Estimated by a model fitted to DFT

- aluminum nitride, B–Na complex (B_Al–Na_Al): estimated hybrid DFT (HSE06) (remark: shallow levels aren't counted) (+/0) thermodynamic transition level above the valence band edge 0.63 eV
- carbon in Fd-3m, cubic, I–Sn complex (I_C–Sn_C): ML-estimated hybrid DFT (HSE06) (remark: shallow levels aren't counted) (+/0) thermodynamic transition level above the valence band edge 3.31 eV
- InGaZnO4 in P2/m, W on In's site next to W on Zn's site, an ordered alloy: ML-estimated hybrid DFT (HSE06) (remark: shallow levels aren't counted) (3+/2+) thermodynamic transition level above the valence band edge 2.36 eV
- bixbyite indium sesquioxide in Ia-3, cubic, C–Mn complex (C_i–Mn_i): surrogate hybrid DFT (HSE06) binding energy (C_i^{2+} + Mn_i^{+} ⇌ (C_i-Mn_i)^{3+}, positive if bound) 0.09 eV
- cubic scandium(III) oxide, C–F complex (C_O–F_O): ML-estimated hybrid DFT (HSE06) (remark: shallow levels aren't counted) (+/0) thermodynamic transition level above the valence band edge 3.04 eV
- ordered Hf0.5Zr0.5O2 in Pc, monoclinic, Sc–N complex (Sc_Zr–N_i), ordered alloy structure: surrogate hybrid DFT (HSE06) (remark: shallow levels aren't counted) (2+/+) thermodynamic transition level above the valence band edge 1.47 eV
- tetragonal zirconium oxide, interstitial Au (Au_i) diffusion, 3+ charge state: ML-estimated DFT (r2SCAN) migration barrier 2.19 eV
- α-Al2O3 in R-3c, Be on Al's site next to Nb on Al's site: ML-predicted hybrid DFT (HSE06) (remark: shallow levels aren't counted) (2+/+) thermodynamic transition level below the conduction band edge 7.82 eV
- germanium, F–O complex (F_Ge–O_Ge): estimated hybrid DFT (HSE06) (remark: shallow levels aren't counted) (0/-) thermodynamic transition level above the valence band edge 0.73 eV
- ordered zinc-blende In0.5Ga0.5As, interstitial Cr (Cr_i) diffusion, 2+ charge state: ML-DFT (r2SCAN) migration barrier 0.61 eV
- α-quartz germanium oxide, interstitial Mn (Mn_i) diffusion, 1+ charge state: ML-estimated DFT (r2SCAN) migration barrier 0.36 eV
- zinc(II) oxide, interstitial Mn (Mn_i) diffusion, 4+ charge state: ML-predicted DFT (r2SCAN) migration barrier 1.27 eV
- 2H-molybdenum(IV) sulfide, Mg–N complex (Mg_Mo–N_S): surrogate hybrid DFT (HSE06) (remark: shallow levels aren't counted) (2-/3-) thermodynamic transition level above the valence band edge 1.19 eV
- MgO in Fm-3m, Be on Mg's site next to interstitial Ni: ML-predicted hybrid DFT (HSE06) (remark: shallow levels aren't counted) (2+/+) thermodynamic transition level above the valence band edge 2.36 eV
- 4H-silicon carbide in P6_3mc, hexagonal, Mg–Sn complex (Mg_C–Sn_Si): ML-estimated hybrid DFT (HSE06) (remark: shallow levels aren't counted) (-/2-) thermodynamic transition level above the valence band edge 2.2 eV
- gallium(III) nitride, Li–Mn complex (Li_Ga–Mn_i): ML-predicted hybrid DFT (HSE06) binding energy (Li_Ga^{-} + Mn_i^{3+} ⇌ (Li_Ga-Mn_i)^{2+}, positive if bound) 3.57 eV
- β-gallia in C2/m, monoclinic, N–Se complex (N_O–Se_O): surrogate hybrid DFT (HSE06) binding energy (N_O^{0} + Se_O^{2+} ⇌ (N_O-Se_O)^{2+}, positive if bound) 1.15 eV
- ferroelectric orthorhombic hafnium dioxide, Y–Cu complex (Y_Hf–Cu_i): ML-estimated hybrid DFT (HSE06) (remark: shallow levels aren't counted) (2-/4-) thermodynamic transition level above the valence band edge 6 eV
- h-BN in P63/mmc, Mn on B's site next to W on B's site: ML-predicted hybrid DFT (HSE06) binding energy (Mn_B^{0} + W_B^{2+} ⇌ (Mn_B-W_B)^{2+}, positive if bound) 1.41 eV
- sinoite (disilicon dinitride oxide), Cl–In complex (Cl_O–In_Si): estimated hybrid DFT (HSE06) binding energy (Cl_O^{+} + In_Si^{0} ⇌ (Cl_O-In_Si)^{+}, positive if bound) 0.86 eV
- zinc-blende Si0.5Ge0.5, In–Fe complex (In_Si–Fe_i), ordered alloy structure: ML-hybrid DFT (HSE06) binding energy (neutral pair from neutral constituents, positive if bound) 0.94 eV
- aluminum arsenide, interstitial vanadium diffusion, 2+ charge state: ML-DFT (r2SCAN) migration barrier 1.63 eV
- α-quartz SiO2 in P3221, Na on Si's site next to a vacancy of O: surrogate hybrid DFT (HSE06) binding energy (Na_Si^{+} + V_O^{2+} ⇌ (Na_Si-V_O)^{3+}, positive if bound) 2.26 eV
- hafnium orthosilicate in I4_1/amd, tetragonal, Mg–N complex (Mg_Hf–N_i): ML-hybrid DFT (HSE06) binding energy (neutral pair from neutral constituents, positive if bound) 5.4 eV